Q: What does ML-PBEsol with spin–orbit coupling give for Ho3Ga4 (space group Immm)?
A: The resistivity ρ at 300 K is 50 μΩ cm.